Predictions of a model fitted to DFT for materials that may not exist (not first-principles results):

## Ba4IrO6 (R-3c, rhombohedral)
ML-r2SCAN results
average linear thermal expansion coefficient at room temperature: 12.5 ppm/K

## BaCaLa4Be2O10 (P21, monoclinic)
ML-r2SCAN, quasi-harmonic to first order results
r²SCAN orientation-averaged coefficient of linear thermal expansion at room temperature: 11.6 ppm/K

## CaPt2In (Fm-3m, cubic)
ML-r2SCAN, quasi-harmonic to first order results
r²SCAN orientation-averaged coefficient of linear thermal expansion at room temperature: 20.7 ppm/K

## CdGa3As3Te (P63mc, hexagonal)
ML-r2SCAN+rVV10, quasi-harmonic to first order results
r²SCAN orientation-averaged coefficient of linear thermal expansion at room temperature: 6.1 ppm/K

## Mn2Si (P63/mmc, hexagonal)
ML-r2SCAN results
average linear thermal expansion coefficient at room temperature: 14.0 ppm/K

## Ni2PtSi (P4/mmm, tetragonal)
ML-r2SCAN, quasi-harmonic to first order results
r²SCAN orientation-averaged coefficient of linear thermal expansion at room temperature: 11.1 ppm/K

## IrNi2O4 (P21, monoclinic)
ML-r2SCAN results
average linear thermal expansion coefficient at room temperature: 7.0 ppm/K

## ScInS3 (I41md)
ML-r2SCAN, quasi-harmonic to first order results
r²SCAN orientation-averaged coefficient of linear thermal expansion at room temperature: 7.3 ppm/K

## MgSiAs2 (I-42d, tetragonal)
ML-r2SCAN, quasi-harmonic to first order results
r²SCAN orientation-averaged coefficient of linear thermal expansion at room temperature: 4.9 ppm/K

## MgHg3Se4 (I-42m)
ML-r2SCAN, quasi-harmonic to first order results
r²SCAN orientation-averaged coefficient of linear thermal expansion at room temperature: 4.6 ppm/K

## Ta4NiGe (I422, tetragonal)
ML-r2SCAN, quasi-harmonic to first order results
r²SCAN orientation-averaged coefficient of linear thermal expansion at room temperature: 6.7 ppm/K

## Sc3GaO6 (Cmc21, orthorhombic)
ML-r2SCAN results
average linear thermal expansion coefficient at room temperature: 8.9 ppm/K

## Mg6Ru7Ir16 (Fm-3m, cubic)
ML-r2SCAN results
average linear thermal expansion coefficient at room temperature: 7.5 ppm/K

## Li2PaS3 (F-43m, cubic)
ML-r2SCAN+rVV10, quasi-harmonic to first order results
r²SCAN orientation-averaged coefficient of linear thermal expansion at room temperature: 18.5 ppm/K

## ZnZrN (P3m1, trigonal)
ML-r2SCAN, quasi-harmonic to first order results
r²SCAN orientation-averaged coefficient of linear thermal expansion at room temperature: 10.7 ppm/K

## W26S53 (Pm)
ML-r2SCAN+rVV10, quasi-harmonic to first order results
r²SCAN orientation-averaged coefficient of linear thermal expansion at room temperature: 6.9 ppm/K